Machine-learning estimates (not first-principles results)

KSrF3 (Pm-3m) was studied in ML-r2SCAN meta-GGA (remark: without LO-TO splitting), where its top optical phonon equals 349 cm⁻¹.
Within ML-r2SCAN meta-GGA, Re3Pt on amorphous SiO2 (remark: a learned potential made the glass) is found to have a unrelaxed work of separation of 0.85 J/m².